Estimated by a model fitted to DFT

estimated DFT-HSE06 gives Zn substituting for In next to a vacancy on the O sublattice in bixbyite In$_{2}$O$_{3}$ (remark: shallow levels aren't counted) a transition level above valence band (+2/+1) of 0.22 eV. surrogate DFT-HSE06 predicts that Hf$_\text{i}$ migration in Ge (neutral) has a migration barrier of 1.77 eV. ML-estimated DFT-HSE06 predicts that an interstitial Li atom next to an interstitial Na atom in GaAs has a binding energy (positive if they attract) (Fermi level at the valence band's top) of -0.27 eV. ML-DFT-HSE06 gives an interstitial N atom next to a Si interstitial in Si (remark: shallow levels aren't counted) a transition level above valence band (+1/-1) of 1.09 eV. estimated DFT-HSE06 gives F substituting for O next to an interstitial N atom in HfO$_{2}$ (space group #29) a binding energy (positive if they attract) (Fermi level at the conduction band's bottom) of 0.93 eV. ML-estimated DFT-r2SCAN predicts that C$_\text{i}$ migration in CdTe (neutral) has a migration barrier of 0.69 eV. estimated DFT-HSE06 gives C substituting for O next to an interstitial Cu atom in Si$_{2}$N$_{2}$O (space group #36) a binding energy (positive if they attract) (C_O(+1) + Cu_i(+1) → C_O–Cu_i(+2)) of 0.36 eV. surrogate DFT-HSE06 gives Li substituting for Zr next to Sb substituting for Zr in monoclinic ZrO$_{2}$ a binding energy (positive if they attract) (Li_Zr(-1) + Sb_Zr(+1) → Li_Zr–Sb_Zr(0)) of 0.52 eV. surrogate DFT-HSE06 gives Ca substituting for Si next to Ga substituting for Si in alpha-quartz SiO$_{2}$ (space group #154) a binding energy (positive if they attract) (Fermi level at mid-gap) of -1.08 eV. ML-predicted DFT-HSE06 gives Be substituting for B next to P substituting for B in hexagonal BN a binding energy (positive if they attract) (Fermi level at the conduction band's bottom) of -0.15 eV. estimated DFT-HSE06 gives Re on B's site next to Ta on B's site in cubic BAs (space group F-43m) a binding energy (positive if they attract) (Re_B(+1) + Ta_B(+1) → Re_B–Ta_B(+2)) of 0.24 eV. ML-predicted DFT-HSE06 predicts that Mn on Al's site next to a vacancy of N in wurtzite AlN (space group P63mc) (remark: shallow levels aren't counted) has a transition level above valence band (+1/0) of 1.74 eV. estimated DFT-HSE06 gives S substituting for C next to S substituting for C in 4H-SiC a binding energy (positive if they attract) (Fermi level at the valence band's top) of -1.84 eV. ML-predicted DFT-HSE06 predicts that Mg on Ge's site next to interstitial Si in zinc-blende SiGe (space group F-43m) (an ordered alloy) has a binding energy (positive if they attract) (Mg_Ge(0) + Si_i(+2) → Mg_Ge–Si_i(+2)) of 2.44 eV. ML-DFT-r2SCAN predicts that Co$_\text{i}$ migration in tetragonal SnO (space group #129) (+1 charge state) has a migration barrier of 0.72 eV. ML-predicted DFT-HSE06 gives an interstitial Co atom next to an interstitial Ni atom in CaF$_{2}$ (space group #225) (remark: shallow levels aren't counted) a transition level above valence band (+3/+2) of 3.38 eV. ML-estimated DFT-r2SCAN predicts that vacancy-assisted diffusion of substitutional Re on C sites in diamond-cubic C (space group #227) (neutral) has a migration barrier of 8.08 eV. surrogate DFT-HSE06 gives Zr on Ga's site next to interstitial Cr in wurtzite GaN (space group P63mc) a binding energy (positive if they attract) (between neutral defects) of 0.48 eV. surrogate DFT-HSE06 predicts that In substituting for Zn next to an interstitial Li atom in zinc blende ZnS (space group #216) (remark: shallow levels aren't counted) has a transition level above valence band (+2/0) of 2.5 eV. ML-predicted DFT-HSE06 gives Fe substituting for Zn next to N substituting for O in ZnO (remark: shallow levels aren't counted) a transition level above valence band (+1/0) of 1.07 eV. estimated DFT-HSE06 predicts that P substituting for W next to Ti substituting for W in tungstenite (WS$_{2}$) (space group #194) has a binding energy (positive if they attract) (Fermi level at mid-gap) of -0.35 eV. surrogate DFT-HSE06 predicts that C substituting for La next to S substituting for O in A-La$_{2}$O$_{3}$ has a binding energy (positive if they attract) (C_La(-5) + S_O(0) → C_La–S_O(-5)) of 1.63 eV. ML-estimated DFT-HSE06 predicts that Y substituting for Al next to a vacancy on the La sublattice in rhombohedral LaAlO$_{3}$ (space group #167) has a binding energy (positive if they attract) (between neutral defects) of 1.05 eV. ML-DFT-HSE06 gives In substituting for Si next to antisite Si on the N sublattice in β-Si$_{3}$N$_{4}$ (space group #176) (remark: shallow levels aren't counted) a transition level above valence band (+3/+2) of 1.04 eV.